Properties predicted by machine learning (not first-principles results).

ML-HSE06 run on tetragonal Ta₂TiV₄Te₄Rh₂Se₈ (#123) finished: estimated band gap E_g = 0.00 eV
ML-r2SCAN run on TmBi8BrO13 (P4/mmm) finished: static dielectric constant = 41.6
ML-r²SCAN+rVV10 with HSE06 band edges run on single-layer PdS₂ in contact with Au (100) (remark: this method failed a lab check) finished: n-type Schottky barrier = 0.56 eV
ML-PBEsol run on tetragonal HfCo₄Ge₂ (#136) finished: heat of formation = -0.38 eV per atom
ML-r²SCAN+rVV10 run on tetragonal LiPd₂ScTe₂ (#122), (3 0 1) surface finished: E_surf = 0.96 J m⁻²
ML-r²SCAN with hybrid band edges run on amorphous Dy0.6P0.4O1.16N0.5 on GaN (remark: a learned potential made the glass; this method failed a lab check; 4f levels left out) finished: conduction band offset of Dy₀.₆P₀.₄O₁.₁₆N₀.₅ with respect to GaN = 2.40 eV
ML-r²SCAN+rVV10 with HSE06 band edges run on single-layer SnS in contact with Nb (110) (remark: this method failed a lab check) finished: n-type Schottky barrier = 0.94 eV
ML-r2SCAN run on tetragonal BaLu₂MnSe₅ (#140), pair of Ba_Lu and Lu_Ba antisite defects, charge: 0 finished: site-exchange energy for two neighboring atoms = 2.17 eV
an ML model of a learned potential run on amorphous Sb53La32Y15 oxide finished: density = 5.16 g cm⁻³
ML-r²SCAN+rVV10 with HSE06 band edges run on Fm3̄m Co₂FeAl (110)/Fm3̄m CdO (100) stack (remark: this method failed a lab check) finished: n-type Schottky barrier = -1.04 eV
an ML model of a learned potential run on amorphous SiAlMgTiON (18.2 at.% Si, 10.4 at.% Al, 9.1 at.% Mg, 3.7 at.% Ti, 38.7 at.% O and 19.9 at.% N) finished: density = 2.85 g cm⁻³
ML-r2SCAN run on orthorhombic MgSb₂H₂F₁₄ (#62) finished: estimated band gap E_g = 5.77 eV
ML-r2SCAN run on Mn4FeAl5 (P1), neutral Fe vacancy, Fe-rich finished: formation energy E_f = 0.99 eV
ML-r2SCAN run on Sr in Ag at 500 K finished: free energy of grain boundary segregation = -0.94 eV
ML-r2SCAN run on hexagonal Ti₃Ir₂In₃ (#189), neutral In monovacancy, In-rich limit finished: formation energy E_f = 2.01 eV
ML-HSE06 run on orthorhombic tin(II) oxide (#31) finished: high-frequency dielectric constant = 6.10
ML-r2SCAN run on interface between OsB₂ and InAs (100) finished: interfacial energy γ = 1.70 J m⁻²
ML-HSE06 run on orthorhombic Cd₂SnSe₄ (#62), Sn antisite on the Se site (remark: further charges may be stable) finished: (0/+) thermodynamic transition level above the valence band edge = 1.09 eV
ML-r2SCAN run on tetragonal Ba₃Cu (#123), (1 1 0) surface finished: E_surf = 0.33 J m⁻²
ML-r²SCAN with HSE06 band edges run on CaPb3 on Si(001), with segregated Al (remark: this method failed a lab check) finished: n-type Schottky barrier = 0.39 eV
ML-RPBE run on cubic Sc₄Rh₇P₆ (#229), (1 1 1) surface finished: ΔE_CO* (RPBE) = -1.31 eV
ML-r²SCAN+U run on Mn3(Zn2O7)2 (P-1) finished: bulk modulus = 51.4 GPa
ML-r²SCAN+rVV10 run on Zn (0001) deposited on CaTiO₃ (100) (remark: this method failed a lab check) finished: ideal work of separation = 0.64 J m⁻²
ML-r2SCAN run on orthorhombic LiCeB₁₂ (#47), neutral Li monovacancy, Li-rich limit finished: formation energy E_f = 1.43 eV
ML-r²SCAN+rVV10 run on monoclinic C₆H₁₄N₄ (#14), (1 0 2̄) surface finished: ionization energy = 4.69 eV
ML-r²SCAN with HSE06 band edges run on cubic ordered Ga₀.₈₇₅Al₀.₁₂₅P (#216), substitutional Mg on the Ga site (remark: further charges may be stable) finished: (-/0) thermodynamic transition level above the valence band edge = 0.05 eV
ML-r2SCAN run on monoclinic Na₇Bi₈As₇PtF₁₄ (#13) finished: electron effective mass m* = 0.29 m0
ML-r²SCAN+rVV10 run on F-43m InP(100) on Fm-3m SrSe(100) (remark: this method failed a lab check) finished: ideal work of separation = 0.67 J m⁻²
ML-r²SCAN+rVV10 with HSE06 band edges run on La (001) deposited on La-terminated La₂SiO₅ (010) finished: n-type Schottky barrier = 1.25 eV
ML-r2SCAN run on rhombohedral CsLaO₂ (#166), neutral Cs monovacancy, Cs-rich limit finished: formation energy E_f = 3.26 eV
ML-r²SCAN+rVV10 with HSE06 band edges run on single-layer phosphorene in contact with In (101) (remark: this method failed a lab check) finished: n-type Schottky barrier = 0.33 eV
ML-HSE06 run on triclinic Y₄NiCr₃O₁₂ (#2), (0 1 0) surface, from the bulk band edges finished: ionization energy = 5.69 eV